Surrogate-model predictions

With surrogate HSE06, we obtain for the nickel-phosphorus pair (Niᵢ–P_Si) in Si (elemental silicon) an association energy for (P_Si–Niᵢ)⁺ formed from P_Si⁺ + Niᵢ⁰ (> 0 is attractive) of -0.08 eV.

With estimated HSE06, we obtain for the oxygen-iron pair (Oᵢ–Fe_Al) in AlN (aluminium nitride) an association energy for (Fe_Al–Oᵢ)³⁻ formed from Fe_Al⁻ + Oᵢ²⁻ (> 0 is attractive) of -0.59 eV.

Calculations on As on In's site next to Mo on In's site in bixbyite In2O3 (Ia-3) with ML-HSE06 (remark: shallow levels aren't counted) yield a (3+/2+) CTL above the VBM of 1.69 eV.

Calculations on the rhenium-copper pair (Re_W–Cu_W) in 2H-tungsten(IV) selenide (P6₃/mmc) with estimated HSE06 (remark: shallow levels aren't counted) yield a (-/2-) CTL above the VBM of 0.98 eV.

With ML-estimated HSE06, we obtain for Na on Hf's site next to interstitial Li in HfO2 (Pca21) an association energy for (Na_Hf–Liᵢ)⁺ formed from Na_Hf⁰ + Liᵢ⁺ (> 0 is attractive) of 0.54 eV.

With ML-predicted HSE06, we obtain for the magnesium-aluminum pair (Mg_C–Al_Si) in 4H-carborundum an association energy for neutral pair from neutral constituents (> 0 is attractive) of 1.91 eV.

Calculations on the selenium-barium pair (Se_O–Ba_Ga) in InGaZnO₄ (indium gallium zinc oxide) (P2/m) (an ordered alloy) with ML-HSE06 yield an association energy for (Ba_Ga–Se_O)⁰ formed from Ba_Ga⁰ + Se_O⁰ (> 0 is attractive) of 0.67 eV.

Calculations on B on Mg's site next to C on Mg's site in MgO (Fm-3m) with estimated HSE06 yield an association energy for (B_Mg–C_Mg)⁻ formed from B_Mg⁺ + C_Mg²⁻ (> 0 is attractive) of 3.68 eV.

With ML-estimated HSE06, we obtain for Be on Al's site next to interstitial O in alpha-Al2O3 (R-3c) (remark: shallow levels aren't counted) a (0/-) CTL above the VBM of 2.12 eV.

With ML-HSE06, we obtain for Ga on Hf's site next to Sc on Hf's site in HfZrO4 (Pc) (an ordered alloy) (remark: shallow levels aren't counted) a (2-/4-) CTL above the VBM of 5.41 eV.

Calculations on La on Zr's site next to interstitial Cu in monoclinic ZrO2 (P21/c) with ML-HSE06 (remark: shallow levels aren't counted) yield a (+/0) CTL above the VBM of 2.54 eV.

Calculations on the lanthanum-iron pair (La_Ti–Fe_Ti) in tetragonal strontium titanium trioxide with ML-estimated HSE06 (remark: shallow levels aren't counted) yield a (2-/3-) CTL below the CBM of 0.23 eV.

With ML-predicted r2SCAN, we obtain for migration of the nickel interstitial in AlAs (aluminium arsenide) (+1 charge state) a migration barrier of 0.32 eV.

Calculations on Co migration by the interstitial mechanism in Ga2O3 (C2/m) (β-phase, charge 0) with estimated r2SCAN yield a migration barrier of 0.11 eV.

With ML-estimated HSE06, we obtain for Ge on B's site next to N on B's site in h-BN (P63/mmc) an association energy for (Ge_B–N_B)²⁻ formed from Ge_B⁻ + N_B⁻ (> 0 is attractive) of 0.8 eV.

With ML-predicted HSE06, we obtain for the sodium-nitrogen pair (Na_Si–N_O) in α-quartz silicon(IV) oxide an association energy for (N_O–Na_Si)²⁺ formed from N_O⁺ + Na_Si⁺ (> 0 is attractive) of 4.36 eV.

With ML-HSE06, we obtain for the cadmium-carbon pair (Cd_La–C_O) in hexagonal lanthanum sesquioxide (P3̄m1) (remark: shallow levels aren't counted) a (+/-) CTL above the VBM of 3.36 eV.

With ML-HSE06, we obtain for the scandium-niobium pair (Sc_Ca–Nb_Ca) in fluorite calcium difluoride an association energy for (Nb_Ca–Sc_Ca)²⁻ formed from Nb_Ca⁻ + Sc_Ca⁻ (> 0 is attractive) of 0.44 eV.

Calculations on the sulfur-phosphorus pair (S_Ge–P_Ge) in Ge (germanium) with ML-estimated HSE06 (remark: shallow levels aren't counted) yield a (+/-) CTL above the VBM of 0.74 eV.

With surrogate HSE06, we obtain for the tungsten-tungsten pair (W_B–W_B) in cubic boron monoarsenide (F4̄3m) an association energy for neutral pair from neutral constituents (> 0 is attractive) of 0.68 eV.

With ML-HSE06, we obtain for the oxygen-sodium pair (Oᵢ–Na_Zr) in zircon-type ZrSiO₄ (remark: shallow levels aren't counted) a (3-/4-) CTL above the VBM of 4.9 eV.

Calculations on migration of the iron interstitial in rhombohedral lithium metatantalate (R3c) (+3 charge state) with ML-estimated r2SCAN yield a migration barrier of 2.16 eV.

Calculations on the zirconium-nitrogen pair (Zr_La–N_O) in rhombohedral lanthanum aluminium oxide with estimated HSE06 (remark: shallow levels aren't counted) yield a (0/-) CTL above the VBM of 4.95 eV.

With estimated HSE06, we obtain for the niobium-germanium pair (Nb_Zn–Ge_Zn) in ZnO (zinc monoxide) (remark: shallow levels aren't counted) a (5+/4+) CTL below the CBM of 1.6 eV.